Surrogate-model predictions

With ML-predicted r²SCAN+rVV10, we obtain for a film of antifluorite Ir2P(111) on CsCl-type TmTl(111) an ideal work of separation (W_sep) of 3.3 J m⁻².

With ML-predicted r²SCAN+rVV10, we obtain for P6/mmm ThIr5(10-10) on R-3m YOF(0001) (remark: this method failed a lab check: work of separation) an ideal work of separation (W_sep) of 0.8 J m⁻².

With ML-predicted r²SCAN+rVV10, we obtain for a film of orthorhombic GdAlO3(100) on orthorhombic Gd3GaO6(110) an ideal work of separation (W_sep) of 2 J m⁻².

With ML-predicted r²SCAN+rVV10, we obtain for a film of fcc Al(110) on hexagonal InGaO3(11-20) (remark: this method failed a lab check: work of separation) an ideal work of separation (W_sep) of 2.2 J m⁻².

With ML-predicted r²SCAN+rVV10, we obtain for Pm-3m PrMg(100) on Im-3m W(100) an ideal work of separation (W_sep) of 3.2 J m⁻².

Calculations on a film of tetragonal MoO2(001) on α-MoGe2(101) with ML-predicted r²SCAN+rVV10 yield an ideal work of separation (W_sep) of 2.3 J m⁻².

Calculations on P63/mmc LaSeF(10-12) on Fm-3m BaF2(111) with ML-predicted r²SCAN+rVV10 yield an ideal work of separation (W_sep) of 0.8 J m⁻².

Calculations on a film of cubic Ca(110) on orthorhombic perovskite NaMgF3(001) with ML-predicted r²SCAN+rVV10 (remark: this method failed a lab check: work of separation) yield an ideal work of separation (W_sep) of 0.7 J m⁻².

With ML-predicted r²SCAN+rVV10, we obtain for NbSi2(11−21) (C40 type) covered by Ru(0001) (remark: this method has passed no lab check, and failed one on pairs that react) a separation work of 5.1 J m⁻².

Calculations on a film of tetragonal PbTiO3(210) on cubic CoCr2O4(100) with ML-predicted r²SCAN+rVV10 yield an ideal work of separation (W_sep) of 2.3 J m⁻².

With ML-predicted r²SCAN+rVV10, we obtain for F-43m CdTe(110) on Cmcm BaZnOS(110) an ideal work of separation (W_sep) of 0.8 J m⁻².

With ML-predicted r²SCAN+rVV10, we obtain for a film of TaN(11-20) (P-62m) on hexagonal Ru(10-11) an ideal work of separation (W_sep) of 3.5 J m⁻².